These calculated values have been blurred a little, so none is exact

formula, case, theory, defect-pair binding energy for C_O(-2) + K_i(+1) → C_O–K_i(-1) [eV]
α-quartz SiO2, C_O-K_i complex, approximate HSE06, 3.35